# A fitted model's guesses

We ran ML-r²SCAN on hexagonal Tc2Nb (#194) and found that its formation energy is -0.13 eV per atom. When monoclinic In3Nb4Sc2As3 (#15) is calculated with ML-r²SCAN, the formation energy is -0.64 eV per atom. When tetragonal Ru3Ta2Pu (#123) is calculated with ML-r²SCAN, the formation energy is -0.37 eV per atom. When cubic Lu12AlO20 (#197) is calculated with ML-r²SCAN, the formation energy is -3.66 eV per atom. When rhombohedral Pd6SnGaMg2Ca5 (#160) is calculated with ML-r²SCAN, the formation energy is -0.71 eV per atom. When hexagonal IrV (#187) is calculated with ML-revTPSS, the formation energy is -0.50 eV per atom. We ran ML-r²SCAN on hexagonal InZnGd (#189) and found that its formation energy is -0.53 eV per atom. We ran ML-r²SCAN on WNbPd2B2 (Amm2) and found that its formation energy is -0.44 eV per atom. We ran ML-r²SCAN on Co3Cu10Au2Se5 (P-4m2) and found that its formation energy is -0.05 eV per atom. When monoclinic C8H12Cl2Se (#15) is calculated with ML-r2SCAN+rVV10, the formation energy is -0.16 eV per atom. We ran ML-r²SCAN on orthorhombic Ga2Ag3Ca (#65) and found that its formation energy is -0.24 eV per atom. We ran ML-r²SCAN on Sr5La7Ni7Pd2Au16 (Amm2) and found that its formation energy is -0.67 eV per atom.